# Estimates from a network trained on simulations (not calculations)

ML-r2SCAN gives Fe2Co3Sn (P-3m1, No. 164) a second-order elastic constant C12 of 121 GPa.
ML-r2SCAN gives Ba2BeNF3 (P1, No. 1) a net magnetization of 0.00 μB/atom.